Estimates from a network trained on simulations for known or invented materials.

crystal & symmetry & functional & remark & result \\
\hline
TiFe5 & P-3m1 & ML-r2SCAN meta-GGA & - & plasma frequency 4.34 eV \\
Mo(111)–1L PtTe2 interface & - & ML-r²SCAN+rVV10 with HSE06 band edges & this method failed a lab check & n-type Schottky barrier 1.14 eV \\